Estimated by a model fitted to DFT

1. cubic ScAl3(110) on orthorhombic AuSn4(110): estimated r2SCAN+rVV10 work of separation 1.9 J m-2
2. tetragonal Ir3Si(101) on zinc-blende AgI(111)B: estimated r2SCAN+rVV10 (remark: this method failed a lab check: work of separation) work of separation 1.3 J m-2
3. rhombohedral perovskite-type LaAlO3(11−20)–Sc(0001) interface: estimated r2SCAN+rVV10 (remark: this method failed a lab check: a work of adhesion's change between two substrates) work of separation 2.5 J m-2
4. Fddd TiSi2(111) on Pna21 ZnCl2(100): estimated r2SCAN+rVV10 (remark: this method failed a lab check: work of separation) work of separation 0.6 J m-2